Estimated by a model fitted to DFT

estimated hybrid DFT (HSE06) run on monoclinic HfO2 (P21/c), Al on Hf's site next to Sr on Hf's site (remark: shallow levels aren't counted) finished: (-/3-) thermodynamic transition level above the valence band edge = 1.98 eV